Surrogate-model predictions

According to ML-estimated r2SCAN+rVV10, the Ta-terminated tungsten carbide-structured TaN(10−12)–Pd(001) interface (remark: this method has passed no lab check, and failed one on pairs that react) has an interfacial cleavage energy of 4.96 J m⁻².

According to ML-estimated r2SCAN+rVV10, TiN(100)/Ti5Si4(001) has a work of separation (WoS) of 2.47 J m⁻².